Compound & Symmetry & Case & Functional & Swap energy ΔE$_{swap}$ for two nearby atoms [eV] \\
\hline
HoNi₂Zn₂ & I4/mmm & one zinc and one nickel atom with their lattice sites swapped, charge: 0 & ML-r2SCAN & 0.5 \\
Ca$_{2}$MnPd$_{4}$As$_{3}$ (calcium manganese palladium arsenide) & P$\bar{4}$m2, no. 115 & As and Mn on each other's sites, charge: 0 & ML-r2SCAN & 0.8 \\
Nb5Pt4Ru4 & P2/m & Pt and Ru on each other's sites, charge: 0 & ML-r2SCAN & -0.2 \\
Fe-Ru-Al compound FeRu$_{2}$Al$_{3}$ & P4/mmm, no. 123 & Ru and Al on each other's sites, charge: 0 & ML-r2SCAN & 1.8 \\
Zr$_{2}$CdTeWO$_{11}$ & P2$_{1}$/c, no. 14 & Cd and Zr on each other's sites, charge: 0 & ML-r2SCAN & 1.0 \\
CoAu$_{2}$Te$_{5}$ (cobalt gold telluride) & P2/m, no. 10 & Co and Au on each other's sites, charge: 0 & ML-r2SCAN & 0.4 \\
BaCuCrS$_{3}$ (barium copper chromium sulfide) & P2$_{1}$/m, no. 11 & Cu and Ba on each other's sites, charge: 0 & ML-r2SCAN & 3.4 \\
NaGaTe₂ & I4̄2d & one sodium and one gallium atom with their lattice sites swapped, charge: 0 & ML-r²SCAN+rVV10 & 1.8 \\
MgCo6As4 & P-6m2 & Co and Mg on each other's sites, charge: 0 & ML-r2SCAN & 1.9 \\
Bi$_{2}$ZnTe$_{4}$ (bismuth zinc telluride) & R$\bar{3}$m, no. 166 & Bi and Zn on each other's sites, charge: 0 & ML-r²SCAN+rVV10 & 0.4 \\
Mg-Rh-Au compound Mg$_{2}$RhAu & Fm$\bar{3}$m, no. 225 & Rh and Au on each other's sites, charge: 0 & ML-r2SCAN & 0.3 \\
BaPd$_{3}$P$_{2}$ (barium palladium phosphide) & Immm, no. 71 & P and Pd on each other's sites, charge: 0 & ML-r2SCAN & 1.7 \\
Y-Mg compound YMg & Pm$\bar{3}$m, no. 221 & Mg and Y on each other's sites, charge: 0 & ML-r2SCAN & 1.1 \\
ZnNi5As3 & Cmcm & As and Ni on each other's sites, charge: 0 & ML-r2SCAN & 2.4 \\
potassium magnesium phosphate (KMgPO$_{4}$) & P2$_{1}$/c, no. 14 & Mg and K on each other's sites, charge: 0 & ML-r2SCAN & 2.4 \\
GeS2 & Pnma & Ge and S on each other's sites, charge: 0 & ML-r2SCAN & 3.2 \\
AgCdInS$_{3}$ (silver cadmium indium sulfide) & Cc, no. 9 & S and In on each other's sites, charge: 0 & ML-r2SCAN & 3.9 \\
Y-Ag-Sn compound Y$_{2}$AgSn & Amm2, no. 38 & Y and Sn on each other's sites, charge: 0 & ML-r2SCAN & 2.9 \\
Sc$_{18}$Tl$_{7}$In$_{7}$O$_{48}$ (scandium thallium indium oxide) & R$\bar{3}$, no. 148 & Sc and Tl on each other's sites, charge: 0 & ML-r2SCAN & -0.1 \\
La-Ag-Al compound La$_{4}$AgAl & P4/mmm, no. 123 & Ag and La on each other's sites, charge: 0 & ML-r2SCAN & 1.3 \\
Bi$_{3}$GaO$_{6}$ (bismuth gallium oxide) & Ia$\bar{3}$, no. 206 & Ga and Bi on each other's sites, charge: 0 & ML-r2SCAN & 1.3 \\
Ba₂CdWO₆ & P6̄ & one cadmium and one tungsten atom with their lattice sites swapped, charge: 0 & ML-r2SCAN & 3.2 \\
Li-Mg-In compound LiMgIn & P3m1, no. 156 & Li and In on each other's sites, charge: 0 & ML-r2SCAN & 0.4 \\
Cu$_{2}$TiTe$_{3}$ (copper titanium telluride) & C2/m, no. 12 & Cu and Ti on each other's sites, charge: 0 & ML-r2SCAN & 1.6 \\